Surrogate-model predictions

## α-Al2O3 (space group R-3c), interstitial C next to interstitial Co
ML-predicted HSE results
remark: shallow levels aren't counted
E(−/2−) - E_VBM: 7.59 eV

## monoclinic zirconium oxide (space group P21/c), In–F complex (In_{Zr}–F_{i})
estimated HSE results
binding energy of the complex (neutral defects, positive means attraction): 1.46 eV